Approximate values from a learned model for known or invented materials:

compound  space group  case  functional  remark  result
Ti5Si4(001) on Co2FeAl(110)  -  -  ML-r2SCAN+rVV10  this method failed a lab check  interfacial work of separation 3.84 J m⁻²
CsNdTe2 (cesium neodymium telluride)  Fd-3m  -  ML-r2SCAN  -  bulk modulus B 29.1 GPa
HfS2(0001)/XeF2(110) interface  -  -  ML-r2SCAN+rVV10 with HSE06 band edges  -  valence band discontinuity ΔEv (positive if higher in HfS2) 1.24 eV
PbSnO3/K0.5Na0.5NbO3 interface on a (001) Sr0.5Pb0.5ZrO3 substrate  -  -  an ML model of a dielectric-dependent hybrid + SOC  this method failed a lab check  conduction band discontinuity ΔEc (positive if higher in K0.5Na0.5NbO3) -0.51 eV
a-Al0.58Li0.42O1.08  -  -  ML-r2SCAN  a learned potential made the glass  static k value 7.8
Y-Pt-Ga compound Y2Pt2Ga  C2/c  -  ML-r2SCAN  -  bulk modulus B 115 GPa
ZnIn2Se4(100)/InP(110) interface  -  -  ML-r2SCAN+rVV10 with HSE06 band edges  -  valence band discontinuity ΔEv (positive if higher in ZnIn2Se4) -0.45 eV
amorphous In76Ti14Ga10 oxide  -  -  ML-r2SCAN+rVV10  a learned potential made the glass  mass density 6.38 g/cm³
SiGe (62.5% Ge)/SiGe (84.375% Ge) interface on a (001) Si substrate  -  -  ML-HSE06 + SOC  this method failed a lab check  conduction band discontinuity ΔEc (positive if higher in Si0.15625Ge0.84375) 0.10 eV
Ca7CdTi16O40 (calcium cadmium titanium oxide)  Imm2  -  ML-r2SCANh  without LO-TO splitting  highest Γ-point phonon frequency 864 cm-1
Sc3Ca2Pd3  P63/mcm  (11-22) surface  ML-r2SCAN  -  WF 3.10 eV
CaDy2NiO5 (calcium dysprosium nickel oxide)  Immm  (130)-oriented surface, from the bulk band edges  ML-HSE06  4f levels left out  E_vac − E_VBM 5.31 eV
ErTeBr  P21/c  -  ML-r2SCAN+rVV10  -  Tr(κL)/3 of the isotopically pure material at 300 K (BTE, r2SCAN functional) 1.62 W m⁻¹ K⁻¹
IrP2O5  C2  (11-1)-oriented surface  ML-r2SCAN  -  specific surface energy 0.58 J m⁻²
a-Al0.57Nb0.24Ta0.19O1.93  -  -  ML-r2SCAN+rVV10  a learned potential made the glass  energy of formation from the elements -3.07 eV atom⁻¹
BaH4Br2O10·2H2O  C2/c  -  ML-r2SCAN  -  bulk modulus B 25.3 GPa
Bi4Mo3W3O24 (bismuth molybdenum tungsten oxide)  Cm  -  ML-HSE06  -  predicted band gap Eg 3.97 eV
VSb2Pt4  C2/m  -  ML-r2SCAN  -  ΔEf -0.38 eV atom⁻¹
Ta-Pt-Ca compound Ta2PtCa2  C2/m  -  ML-r2SCAN  -  ΔEf -0.32 eV atom⁻¹
Ni-Cu compound NiCu3  Cmmm  -  ML-r2SCAN  -  resistivity ρ at 300 K 2.60 uOhm cm
MgZn14Pt  P4/mmm  (101) surface  ML-RPBE  -  energy of sulfur adsorption with the revised Perdew–Burke–Ernzerhof (RPBE) functional -1.09 eV
monolayer α-In2Se3 (octahedral In down) on Ga(010)  -  -  ML-r2SCAN+rVV10  -  unrelaxed work of separation W_sep 1.82 J m⁻²
C14I15Cl2HgN3  C2/m  -  ML-r2SCAN+rVV10  -  average electron effective mass 2.14 m_e
Sc3CoC4 on 3C-SiC(001)  -  -  ML-r2SCAN with HSE06 band edges  this method failed a lab check  electron injection barrier 0.27 eV
K5Tl5Ru5Br18Cl12  P-31c  -  ML-r2SCAN+rVV10  -  effective mass of a hole (m*h) 8.8 m_e
amorphous Lu0.6Sr0.4O0.79N0.34/4H-SiC  -  -  ML-r2SCAN with hybrid band edges  a learned potential made the glass; this method failed a lab check  conduction-band offset ΔEc (Lu0.6Sr0.4O0.79N0.34 relative to 4H-SiC) -0.39 eV
Ba3Ca2La6H28  Pm  -  ML-r2SCAN  -  optical permittivity ε_opt 5.11
Cu-Sn compound Cu5Sn7  I4mm  (001)-oriented surface  an ML model of the study of adsorption in HSE06 (starting from r2SCAN's structures)  -  adsorption energy E_ads of CO calculated with the HSE06 hybrid functional -0.32 eV
C26H34N4O10  P-1  -  ML-r2SCAN+rVV10  -  shear modulus of elasticity 6.8 GPa
Ag-Al-Zn compound AgAlZn5  Imma  -  ML-r2SCAN  -  predicted band gap Eg 0.00 eV
Mg4Pd5Sn6  R3m  -  ML-r2SCAN  -  predicted band gap Eg 0.00 eV
Ba2Cu2SbP  C2/m  (131)-oriented surface  ML-r2SCAN+rVV10  -  specific surface energy 0.71 J m⁻²